KLuW2O8 (C2/c) / ML-r²SCAN / hole DOS effective mass: 7.0 m₀
vacancy-ordered double perovskite cesium hexaiodozirconate / ML-r²SCAN+rVV10 and r²SCAN / frequency of the most intense IR-active phonon: 178 cm⁻¹
rhombohedral B4MgNi3 (R-3m) / ML-r²SCAN / density of states at the Fermi level: 0.402 per eV per atom
monoclinic CaScZrN3 (C2/m) / ML-r²SCAN / volume: 12.7 Å^3/atom
Ba3MgAg2 (P4/mmm) / ML-r²SCAN / ε″ (interband, 3 eV): 8.1
ThV2 (I4/mmm) / ML-GGA-PBEsol / density: 9.8 g cm⁻³
tetragonal LaMg9Al2 (I4_1/amd) / ML-r²SCAN / R(550 nm): 74.1 %
monoclinic Zn4In5Cu2Pd3 (C2) / ML-r²SCAN / spectral width of the hyperbolic regime: 0.000 eV